Learned estimates of DFT results (not calculations)

Task: estimate the ML-hybrid DFT (HSE06) result for Hf$_{2}$AlBiIrPt (I$\bar{4}$2d).
Answer: predicted band gap E$_{g}$ 0.6 eV

Q: What does ML-r²SCAN+rVV10 give for Ga$_{4}$SbS$_{8}$ (Cm)?
A: The G is 17 GPa.

Task: estimate the ML-r²SCAN+rVV10 result for amorphous Ga14Te60Se26 (remark: a learned potential made the glass).
Answer: E-modulus 21 GPa

Q: What does an ML model of the study of a defect (r²SCAN, against HSE06's band edges) give for Al substituting for Ge (Al$_{Ge}$) in MgGeAs$_{2}$ (I$\bar{4}$2d) (remark: further charges may be stable)?
A: The ΔH$_{f}$ of the defect at E$_{F}$ = E$_{VBM}$ + E$_{g}$/2 in its most favorable growth limit is 0.2 eV.

Q: What does ML-DFT (r2SCAN) give for Ba$_{3}$Li$_{5}$NbCl$_{2}$O$_{7}$ (R$\bar{3}$c)?
A: The average electron effective mass is 3 m0.

Q: What does ML-DFT (r2SCAN) give for Al$_{3}$Ga$_{4}$FeO$_{12}$ (Cmm2)?
A: The α$_{V}$/3 at room temperature is 6 ppm/K.

Task: estimate the ML-r²SCAN+rVV10 with HSE06 band edges result for Im-3m Ta(110) on I4122 CdAs2(100) (remark: this method failed a lab check).
Answer: electron Schottky barrier 0.1 eV

Task: estimate the ML-DFT-PBEsol result for MgSi$_{10}$C$_{10}$ (R3m).
Answer: ΔH$_{f}$ -0.2 eV/atom

Q: What does ML-r²SCAN+rVV10 with HSE06 band edges give for Pm-3m FeCo(110) on Fd-3m Ge(110) (remark: this method failed a lab check)?
A: The electron Schottky barrier is 0.5 eV.

Q: What does ML-DFT (r2SCAN) give for La3Mg2Ag3In (Amm2)?
A: The bulk modulus B$_{0}$ is 54 GPa.

Task: estimate the ML-DFT (r2SCAN) result for Ge and Zn on each other's sites in CaZnGe (P63/mmc) (charge: 0).
Answer: swap energy ΔE$_{swap}$ for two nearby atoms 1.1 eV

Task: estimate the ML-r²SCAN+rVV10 result for a (110)-oriented Hf$_{2}$Al$_{4}$V$_{4}$Au surface (I4mm).
Answer: E$_{surf}$ 2.1 J/m2

Task: estimate the ML-r²SCAN+rVV10 result for Na$_{2}$Ti(OH)$_{6}$ (P$\bar{3}$).
Answer: bulk modulus B$_{0}$ 41 GPa

Task: estimate the ML-G0W0 with spin-orbit coupling result for Ba$_{2}$SrO$_{3}$ (Immm).
Answer: predicted band gap E$_{g}$ 4.1 eV

Q: What does ML-r²SCAN+rVV10 with HSE06 band edges give for Re(0001) deposited on KCl(001)?
A: The electron Schottky barrier is 2.8 eV.

Q: What does ML-DFT (r2SCAN) give for ScHfCoOs (P4mm)?
A: The predicted band gap E$_{g}$ is 0.0 eV.

Task: estimate the ML-r²SCAN+rVV10 with HSE06 band edges result for Br on Te's site in InSiTe3 (P-31m) (remark: further charges may be stable).
Answer: donor level (1+/0) above E$_{v}$ 1.0 eV

Q: What does ML-DFT (r2SCAN) give for Ba$_{2}$MgAu$_{2}$ (Ibam)?
A: The G is 10 GPa.

Q: What does ML-r²SCAN with HSE06 band edges give for the Ga$_{2}$AsSb(001)/TiCu interface (remark: this method failed a lab check)?
A: The electron Schottky barrier is 0.0 eV.

Task: estimate the ML-hybrid DFT (HSE06) result for Fr$_{3}$RbF$_{4}$ (Cmmm).
Answer: ε$_{∞}$ 2.3

Q: What does ML-r²SCAN+rVV10 with HSE06 band edges give for a Np-on-Na antisite defect (Np$_{Na}$) in Na$_{2}$NpS$_{3}$ (C2/m) (in the growth limit that most favours this defect) (remark: further charges may be stable)?
A: The formation energy ΔE$_{f}$ with the Fermi level at the center of the bandgap is -0.2 eV.

Q: What does ML-hybrid DFT (HSE06) give for CaBiBAs6S13 (C2/m)?
A: The predicted band gap E$_{g}$ is 1.7 eV.

Task: estimate the ML-r²SCAN+rVV10 with HSE06 band edges result for Co(0001) deposited on corundum-type In$_{2}$O$_{3}$(0001).
Answer: electron Schottky barrier -0.3 eV

Task: estimate the ML-r²SCAN+rVV10 result for Na$_{2}$MgSnS$_{4}$ (I$\bar{4}$2m).
Answer: predicted band gap E$_{g}$ 2.7 eV

Task: estimate the ML-DFT (r2SCAN) result for Cu$_{3}$Si (C2).
Answer: plasma frequency 5.7 eV

Q: What does ML-DFT (r2SCAN) give for Zr$_{2}$MoBN$_{2}$ (Cmcm)?
A: The ΔH$_{f}$ is -1.4 eV/atom.

Task: estimate the ML-r²SCAN+rVV10 result for Sr$_{8}$Ac$_{2}$S$_{11}$ (Cmcm).
Answer: bulk modulus B$_{0}$ 53 GPa

Task: estimate the ML-hybrid DFT (HSE06) result for As vacancy in BeZnSi2As4 (I-4) (remark: further charges may be stable).
Answer: acceptor level (0/1-) above E$_{v}$ 0.8 eV

Task: estimate the ML-r²SCAN+rVV10 with HSE06 band edges result for Ru(0001) deposited on Y$_{2}$Si$_{2}$O$_{7}$(111).
Answer: electron Schottky barrier 2.5 eV

Task: estimate the ML-RPBE result for a (13$\bar{4}$1)-oriented Zr$_{3}$WOs$_{3}$ surface (R$\bar{3}$).
Answer: adsorption energy of atomic nitrogen at the GGA-RPBE level -2.0 eV

Task: estimate the ML-DFT (r2SCAN) result for cobalt-nickel-lead glass (51 at.% Co, 36 at.% Ni and 13 at.% Pb) (remark: a learned potential made the glass; the modulus is about 15% above a fully relaxed glass's).
Answer: E-modulus 99 GPa

Task: estimate the ML-DFT (r2SCAN) result for GdCdAgGe$_{28}$Se$_{24}$S$_{7}$ (P2$_{1}$).
Answer: ΔH$_{f}$ -0.3 eV/atom